Surrogate-model predictions

1. α-alumina, tin on the aluminum site paired with interstitial cobalt: estimated HSE06 hybrid DFT binding energy of the complex for Fermi level in the middle of the gap (positive means attraction) -0.36 eV
2. ZrO2 (P42/nmc), Al migration by the interstitial mechanism, tetragonal, charge +3: ML-estimated r2SCAN meta-GGA migration barrier 2.09 eV
3. zinc-blende SiGe, phosphorus on the silicon site paired with vanadium on the germanium site, an ordered alloy: ML-HSE06 hybrid DFT (remark: shallow levels aren't counted) (2+/0) defect level above the top of the valence band 0.06 eV
4. YF3 (Pnma), B migration by the interstitial mechanism, orthorhombic, charge -1: ML-HSE06 hybrid DFT migration barrier 1.11 eV
5. indium phosphide (InP) (F-43m, cubic), migration of the helium interstitial, zinc-blende, neutral charge state: ML-predicted r2SCAN meta-GGA migration barrier 0.8 eV
6. HfZrO4 (Pc), N on O's site next to interstitial O, an ordered alloy: ML-predicted HSE06 hybrid DFT binding energy of the complex for (N(O)–O(i))[3-] from N(O)[-] + O(i)[2-] (positive means attraction) -0.02 eV
7. baddeleyite-type hafnium oxide, beryllium on the hafnium site paired with lanthanum on the hafnium site: ML-HSE06 hybrid DFT (remark: shallow levels aren't counted) (0/-) defect level above the top of the valence band 1.05 eV
8. gallium arsenide (GaAs) (F-43m, cubic), migration of the palladium interstitial, zinc-blende, neutral charge state: ML-r2SCAN meta-GGA migration barrier 0.33 eV
9. B4 zinc oxide, germanium on the zinc site paired with selenium on the oxygen site: estimated HSE06 hybrid DFT (remark: shallow levels aren't counted) (2+/+) defect level above the top of the valence band 2.25 eV
10. hexagonal La2O3 (P-3m1), S on O's site next to interstitial Mn: ML-HSE06 hybrid DFT binding energy of the complex for neutral pair from neutral constituents (positive means attraction) 0.39 eV
11. 4H-SiC (P63mc), Br on Si's site next to Sb on C's site: ML-predicted HSE06 hybrid DFT binding energy of the complex for (Br(Si)–Sb(C))[2+] from Br(Si)[+] + Sb(C)[+] (positive means attraction) 0.36 eV
12. rock-salt magnesium oxide, cadmium on the magnesium site paired with interstitial oxygen: ML-predicted HSE06 hybrid DFT (remark: shallow levels aren't counted) (2+/+) defect level above the top of the valence band 0.37 eV
13. diamond cubic silicon, bismuth at a substitutional site paired with interstitial lithium: ML-estimated HSE06 hybrid DFT binding energy of the complex for (Bi(Si)–Li(i))[0] from Bi(Si)[0] + Li(i)[+] + e⁻ (positive means attraction) 0.18 eV
14. α-quartz silica, iodine on the oxygen site paired with scandium on the silicon site: ML-estimated HSE06 hybrid DFT binding energy of the complex for (I(O)–Sc(Si))[+] from I(O)[+] + Sc(Si)[0] (positive means attraction) 2.7 eV
15. zinc-blende gallium antimonide, molybdenum on the gallium site paired with interstitial lithium: surrogate HSE06 hybrid DFT binding energy of the complex for (Mo(Ga)–Li(i))[2+] from Mo(Ga)[+] + Li(i)[+] (positive means attraction) -0.1 eV
16. alpha-gallium nitride, yttrium on the gallium site paired with interstitial gallium: ML-HSE06 hybrid DFT binding energy of the complex for (Y(Ga)–Ga(i))[3+] from Y(Ga)[0] + Ga(i)[3+] (positive means attraction) 1 eV
17. wurtzite aluminum nitride, boron on the aluminum site paired with tin on the aluminum site: surrogate HSE06 hybrid DFT (remark: shallow levels aren't counted) (+/-) defect level above the top of the valence band 4.27 eV
18. monoclinic gallium oxide, scandium on the gallium site paired with zirconium on the gallium site: surrogate HSE06 hybrid DFT binding energy of the complex for (Sc(Ga)–Zr(Ga))[+] from Sc(Ga)[0] + Zr(Ga)[+] (positive means attraction) 0.08 eV
19. GaP (F-43m), N migration by the interstitial mechanism, zinc-blende, charge 0: estimated HSE06 hybrid DFT migration barrier 1.34 eV
20. InGaZnO4 (P2/m), Ca on Ga's site next to a vacancy of Zn, an ordered alloy: surrogate HSE06 hybrid DFT (remark: shallow levels aren't counted) (0/2-) defect level above the top of the valence band 1.73 eV
21. rutile germanium dioxide, arsenic on the germanium site paired with zirconium on the germanium site: ML-estimated HSE06 hybrid DFT binding energy of the complex for (As(Ge)–Zr(Ge))[-] from As(Ge)[-] + Zr(Ge)[0] (positive means attraction) 0.39 eV
22. 2H-tungsten diselenide, nitrogen on the selenium site paired with rhenium on the tungsten site: ML-predicted HSE06 hybrid DFT binding energy of the complex for Fermi level at the valence band maximum (positive means attraction) 0.07 eV
23. tantalum nitride (TaN) (P-6m2, hexagonal), V(N)-mediated Mn(N) diffusion, WC-type: ML-r2SCAN meta-GGA migration barrier 4.74 eV
24. zinc-blende ZnS (F-43m), Ag on Zn's site next to Ti on Zn's site: ML-HSE06 hybrid DFT (remark: shallow levels aren't counted) (+/0) defect level above the top of the valence band 1.75 eV